Estimates, from a fitted model

Columns: ML-estimated linear thermal expansion coefficient [ppm/K]; ML-estimated highest Γ-point phonon frequency [cm⁻¹]
Fe1.162Al0.8P0.0228O3 7.7 790
Gd1 O6 22.7 1300
Mo3 N4 6.5 760
Co2 O4 Pt1 8.9 660
SrKAlF6 19.3 610
Si2 Sn2 Sr3 15.5 330
Be1 Ga4 S7 [No. 7] 8.6 560
LiAlS2 (lithium aluminum disulfide) 9.0 470